Properties predicted by machine learning for real and hypothetical materials (not simulated directly).

When a-Ga0.43Ge0.06Te0.11S0.4 is calculated with ML-r²SCAN+rVV10 (remark: a learned potential made the glass), the elastic modulus (E) is 48.9 GPa.
When a-Sn0.43Zn0.42In0.15O1.5 is calculated with ML-r²SCAN+rVV10 (remark: a learned potential made the glass), the elastic modulus (E) is 115 GPa.
When a-Co0.45B0.16P0.39 is calculated with ML-r2SCAN meta-GGA (remark: a learned potential made the glass; the modulus is about 15% above a fully relaxed glass's), the elastic modulus (E) is 158 GPa.
We ran ML-r²SCAN+rVV10 on a-Sb0.33C0.39N0.15H0.13 (2.098 g/cc) (remark: a learned potential made the glass) and found that its elastic modulus (E) is 63 GPa.
When In0.73Si0.11Sb0.16 metallic glass is calculated with ML-r²SCAN+rVV10 (remark: a learned potential made the glass), the elastic modulus (E) is 40.7 GPa.
When a-Si0.56Zn0.44O1.56 is calculated with ML-r²SCAN+rVV10 (remark: a learned potential made the glass), the elastic modulus (E) is 68 GPa.
We ran ML-r²SCAN+rVV10 on a-Zn0.12Se0.88 (remark: a learned potential made the glass) and found that its elastic modulus (E) is 15.2 GPa.
We ran ML-r²SCAN+rVV10 on a-Y0.95Si0.05O1.525 (remark: a learned potential made the glass) and found that its elastic modulus (E) is 111 GPa.